Estimated by a model fitted to DFT

Pm-3m NdCd(100) grown on Im-3m K(110); ML-predicted r2SCAN+rVV10; work of separation 0.7 J/m2
P6_3/mmc Zn(10-10) grown on Fm-3m ScB12(111); ML-predicted r2SCAN+rVV10; work of separation 2.44 J/m2